ML-r2SCAN+rVV10 gives a-Se-Ge-As-Sb (12 at.% Ge, 10 at.% As and 8 at.% Sb, balance Se) (remark: a learned potential made the glass) an E of 15 GPa.
ML-r2SCAN+rVV10 gives a-Si-Ba-O (cation ratio Si:Ba = 87:13) (remark: a learned potential made the glass) an E of 59 GPa.
ML-r2SCAN+rVV10 gives a-Te-As-Sn (43 at.% As and 9 at.% Sn, balance Te) (remark: a learned potential made the glass) an E of 22 GPa.
ML-r2SCAN+rVV10 predicts that a-Sb-S-Se (33 at.% S and 27 at.% Se, balance Sb) (remark: a learned potential made the glass) has an E of 20 GPa.
ML-r2SCAN gives Co-Fe-Ta-Ni metallic glass (15 at.% Fe, 11 at.% Ta and 5 at.% Ni, balance Co) (remark: a learned potential made the glass; the modulus is about 15% above a fully relaxed glass's) an E of 164 GPa.
ML-r2SCAN+rVV10 gives a-Hf-Ti-Ba-O (cation ratio Hf:Ti:Ba = 81:12:7) (remark: a learned potential made the glass) an E of 132 GPa.
ML-r2SCAN+rVV10 gives a-Hf-H-Ni-Cu (20 at.% H, 10 at.% Ni and 3 at.% Cu, balance Hf, 2.418 g/cc) (remark: a learned potential made the glass) an E of 113 GPa.
ML-r2SCAN+rVV10 gives a-Te-Ag-S (25 at.% Ag and 18 at.% S, balance Te) (remark: a learned potential made the glass) an E of 30 GPa.
ML-r2SCAN+rVV10 predicts that amorphous bismuth silicon oxide (Bi0.51Si0.49O1.745) (remark: a learned potential made the glass) has an E of 56 GPa.
ML-r2SCAN+rVV10 gives a-Te-Si-As-Se (35 at.% Si, 17 at.% As and 5 at.% Se, balance Te) (remark: a learned potential made the glass) an E of 22 GPa.
ML-r2SCAN predicts that Co-P-Pt metallic glass (27 at.% P and 26 at.% Pt, balance Co) (remark: a learned potential made the glass; the modulus is about 15% above a fully relaxed glass's) has an E of 135 GPa.
ML-r2SCAN+rVV10 predicts that amorphous germanium magnesium gallium zinc oxide (Ge0.38Mg0.32Ga0.19Zn0.11O1.475) (remark: a learned potential made the glass) has an E of 96 GPa.
ML-r2SCAN+rVV10 gives amorphous In68Hf21Ge11 oxide (remark: a learned potential made the glass) an E of 111 GPa.
ML-r2SCAN+rVV10 predicts that amorphous silicon tungsten lanthanum titanium oxide (Si0.39W0.35La0.14Ti0.12O2.28) (remark: a learned potential made the glass) has an E of 48 GPa.
ML-r2SCAN+rVV10 gives a-Se-Sb-Te-Ge (34 at.% Sb, 11 at.% Te and 6 at.% Ge, balance Se) (remark: a learned potential made the glass) an E of 19 GPa.
ML-r2SCAN+rVV10 gives amorphous lanthanum calcium oxide (La0.51Ca0.49O1.255) (remark: a learned potential made the glass) an E of 70 GPa.
ML-r2SCAN+rVV10 predicts that a-SiAlScON (17.6 at.% Si, 17.2 at.% Al, 7.1 at.% Sc, 30.8 at.% O and 27.3 at.% N) (remark: a learned potential made the glass) has an E of 167 GPa.
ML-r2SCAN+rVV10 gives a-P-N-H (45 at.% N and 9 at.% H, balance P, 3.070 g/cc) (remark: a learned potential made the glass) an E of 284 GPa.
ML-r2SCAN+rVV10 gives a-La30.6Ta7.5Ca1.6O48.2N12.1 (remark: a learned potential made the glass) an E of 80 GPa.
ML-r2SCAN+rVV10 gives a-Hf-Zr-Ti-O (cation ratio Hf:Zr:Ti = 57:24:19) (remark: a learned potential made the glass) an E of 143 GPa.
ML-r2SCAN gives amorphous B52Ta48 (remark: a learned potential made the glass; the modulus is about 15% above a fully relaxed glass's) an E of 290 GPa.
ML-r2SCAN+rVV10 predicts that amorphous Al91Si9 oxynitride with 22% N (remark: a learned potential made the glass) has an E of 175 GPa.
ML-r2SCAN+rVV10 predicts that amorphous Y85Ge15 oxynitride with 16% N (remark: a learned potential made the glass) has an E of 107 GPa.
ML-r2SCAN+rVV10 predicts that a-Te-Ge-Sb (8 at.% Ge and 7 at.% Sb, balance Te) (remark: a learned potential made the glass) has an E of 20 GPa.
ML-r2SCAN+rVV10 predicts that a-Se-Sb-Te (15 at.% Sb and 15 at.% Te, balance Se) (remark: a learned potential made the glass) has an E of 16 GPa.
ML-r2SCAN+rVV10 gives a-SiCaON (32.3 at.% Si, 4.4 at.% Ca, 51.9 at.% O and 11.4 at.% N) (remark: a learned potential made the glass) an E of 89 GPa.
ML-r2SCAN gives Co-Fe-B metallic glass (13 at.% Fe and 8 at.% B, balance Co) (remark: a learned potential made the glass; the modulus is about 15% above a fully relaxed glass's) an E of 158 GPa.
ML-r2SCAN+rVV10 gives amorphous Pt51Y49 oxide (remark: a learned potential made the glass) an E of 93 GPa.
ML-r2SCAN predicts that Cu-B-Ni-Si metallic glass (29 at.% B, 13 at.% Ni and 5 at.% Si, balance Cu) (remark: a learned potential made the glass; the modulus is about 15% above a fully relaxed glass's) has an E of 127 GPa.
ML-r2SCAN+rVV10 gives a-Si-Ge (13 at.% Ge, balance Si) (remark: a learned potential made the glass) an E of 99 GPa.
ML-r2SCAN+rVV10 gives amorphous titanium lanthanum phosphorus oxide (Ti0.61La0.23P0.16O1.965) (remark: a learned potential made the glass) an E of 92 GPa.
ML-r2SCAN+rVV10 predicts that a-Si:H (30 at.% H, 2.113 g/cc) (remark: a learned potential made the glass) has an E of 81 GPa.